Task: estimate the ML-r²SCAN result for cubic Ba1 Bi2 O4 [Fd-3m] (remark: without LO-TO splitting).
Answer: ω_max(Γ) 561 cm-1

Q: What does ML-r²SCAN+U give for PbMnZrSe6 [P-31c] (remark: without LO-TO splitting)?
A: The ω_max(Γ) is 254 cm-1.

Task: estimate the ML-r²SCANh result for triclinic Mg7 O17 Sn4 Sr2 [P1] (remark: without LO-TO splitting).
Answer: ω_max(Γ) 711 cm-1

Task: estimate the ML-r²SCAN result for monoclinic B18 La1 Na2 Sc9 [C2/m] (remark: without LO-TO splitting).
Answer: ω_max(Γ) 910 cm-1

Q: What does ML-r²SCAN give for monoclinic Bi1 O6 Pt1 Sr1 [Pm] (remark: without LO-TO splitting)?
A: The ω_max(Γ) is 652 cm-1.

Q: What does ML-r²SCAN give for orthorhombic dicalcium germanide (remark: without LO-TO splitting)?
A: The ω_max(Γ) is 225 cm-1.

Task: estimate the ML-r²SCAN result for monoclinic Ba6 Mg2 O9 Zn1 [Cm] (remark: without LO-TO splitting).
Answer: ω_max(Γ) 603 cm-1

Task: estimate the ML-r²SCAN+rVV10 result for Cs2Ce2CdS6 [C2/m] (remark: without LO-TO splitting).
Answer: ω_max(Γ) 300 cm-1

Task: estimate the ML-r²SCAN result for cubic magnesium iron hexahydride [Fm-3m] (remark: without LO-TO splitting).
Answer: ω_max(Γ) 2003 cm-1

Q: What does ML-r²SCAN+rVV10 give for tetragonal Br8 Cr1 I7 Pb3 Rb6 [P4/mmm] (remark: without LO-TO splitting)?
A: The ω_max(Γ) is 200 cm-1.

Q: What does ML-r²SCAN+U give for monoclinic Ca2 O6 Sb1 W1 [P2_1/c] (remark: without LO-TO splitting)?
A: The ω_max(Γ) is 730 cm-1.

Task: estimate the ML-r²SCANh result for double perovskite Ba2SbScO6 (remark: without LO-TO splitting).
Answer: ω_max(Γ) 754 cm-1

Q: What does ML-r²SCAN give for BaMn3O6 [Pnma] (remark: without LO-TO splitting)?
A: The ω_max(Γ) is 701 cm-1.

Task: estimate the ML-r²SCAN+U result for orthorhombic Ba2 Co8 La1 O14 Y1 [Cmc2_1] (remark: without LO-TO splitting).
Answer: ω_max(Γ) 693 cm-1

Q: What does ML-r²SCAN give for triclinic Co3 Ir3 P16 Ru1 [P1] (remark: without LO-TO splitting)?
A: The ω_max(Γ) is 505 cm-1.

Task: estimate the ML-r²SCAN+U result for monoclinic Ag1 As1 O5 Ti1 [C2/c] (remark: without LO-TO splitting).
Answer: ω_max(Γ) 905 cm-1